# Predictions of a model fitted to DFT for known or invented materials (not first-principles results)

Q: What does ML-r2SCAN meta-GGA give for a (101̄0)-oriented Zr₂AsN surface in P6₃/mmc?
A: The vacuum work function is 3.6 eV.

Q: What does ML-r2SCAN meta-GGA give for a (100)-oriented YIr₂ surface in Fd3̄m?
A: The vacuum work function is 3.9 eV.

Q: What does ML-r2SCAN meta-GGA give for a (001)-oriented Zr₃Mn₂Fe surface in P4/mmm?
A: The vacuum work function is 3.6 eV.

Q: What does ML-r2SCAN meta-GGA give for a (122)-oriented TiPdZn surface in Ama2?
A: The vacuum work function is 4.2 eV.

Q: What does ML-r2SCAN+rVV10 give for a (011)-oriented Ca₃Hg surface in Pnma?
A: The vacuum work function is 2.8 eV.

Q: What does ML-r2SCAN meta-GGA give for the (11-22) surface of YPt2 in P63/mmc?
A: The vacuum work function is 3.8 eV.

Q: What does ML-r2SCAN meta-GGA give for a (110)-oriented CaAg₂ surface in Imma?
A: The vacuum work function is 3.3 eV.

Task: estimate the ML-DFT (PBEsol) result for a (321)-oriented V₃Si surface in Pm3̄n.
Answer: vacuum work function 4.1 eV

Task: estimate the ML-r2SCAN meta-GGA result for a (102)-oriented Cu₅Si₃ surface in I4/mcm.
Answer: vacuum work function 4.7 eV

Task: estimate the ML-r2SCAN meta-GGA result for a (001)-oriented KHg₂ surface in Imma.
Answer: vacuum work function 2.5 eV

Q: What does ML-r2SCAN meta-GGA give for the (011) surface of V2Be5B4 in Fmmm?
A: The vacuum work function is 4.4 eV.

Task: estimate the ML-vdW-DF3-opt2 result for the (001) surface of ErFeB in P4/nmm.
Answer: vacuum work function 3.5 eV

Task: estimate the ML-r2SCAN meta-GGA result for the (001) surface of LaScP in I4/mmm.
Answer: vacuum work function 2.2 eV

Task: estimate the ML-DFT (PBEsol) result for a (101̄4)-oriented SrIr₂Sn surface in R3̄m.
Answer: vacuum work function 3.7 eV

Q: What does ML-r2SCAN meta-GGA give for a (110)-oriented KRhNp₂S₄ surface in Cmcm?
A: The vacuum work function is 3.3 eV.

Task: estimate the ML-r2SCAN meta-GGA result for a (101̄7)-oriented MgCo₂Sn₄ surface in R3̄m.
Answer: vacuum work function 4.2 eV

Q: What does ML-DFT (PBEsol) give for a (100)-oriented Sr₆RhIr surface in C2/m?
A: The vacuum work function is 2.6 eV.

Q: What does ML-r2SCAN meta-GGA give for a (001)-oriented K₃Nb₅TcMoAs surface in C2/m?
A: The vacuum work function is 2.3 eV.

Task: estimate the ML-r2SCAN+rVV10 result for a (112̄2)-oriented Zr₅Pt₃ surface in P6₃/mcm.
Answer: vacuum work function 3.8 eV

Q: What does ML-r2SCAN meta-GGA give for a (010)-oriented Pd₃In₂Ge₂ surface in Immm?
A: The vacuum work function is 4.5 eV.

Q: What does ML-r2SCAN+rVV10 give for the (100) surface of Tb6HgSe4 in Cmcm?
A: The vacuum work function is 3.1 eV.

Task: estimate the ML-r2SCAN meta-GGA result for a (001)-oriented RuB surface in Cmcm.
Answer: vacuum work function 4.5 eV

Q: What does ML-r2SCAN meta-GGA give for a (212)-oriented V₉Ru₂Pt surface in P4₂/mmc?
A: The vacuum work function is 4.1 eV.

Task: estimate the ML-r2SCAN meta-GGA result for a (100)-oriented Y₃NiRh₂ surface in Pnma.
Answer: vacuum work function 3.1 eV

Q: What does ML-r2SCAN meta-GGA give for the (010) surface of YAuRu2O6 in Cm?
A: The vacuum work function is 4.9 eV.

Task: estimate the ML-r2SCAN+rVV10 result for the (001) surface of La2SiTe in C2/c.
Answer: vacuum work function 3.8 eV

Task: estimate the ML-r2SCAN meta-GGA result for a (100)-oriented SrPdCuGa₂ surface in P4/nmm.
Answer: vacuum work function 3.7 eV

Q: What does ML-r2SCAN meta-GGA give for a (010)-oriented Ta₂Ni₅ surface in Ibam?
A: The vacuum work function is 4.8 eV.

Q: What does ML-r2SCAN+rVV10 give for a (110)-oriented YPtAuCd surface in F4̄3m?
A: The vacuum work function is 3.9 eV.

Q: What does ML-r2SCAN+rVV10 give for a (001)-oriented Pd₃SnTe surface in Pmmn?
A: The vacuum work function is 4.7 eV.

Q: What does ML-r2SCAN+rVV10 give for a (100)-oriented BaSbO₃ surface in Pm3̄m?
A: The vacuum work function is 3.2 eV.

Task: estimate the ML-DFT (PBEsol) result for the (22-1) surface of Cs2Y15Te16Pt3Rh28 in C2/m.
Answer: vacuum work function 3.6 eV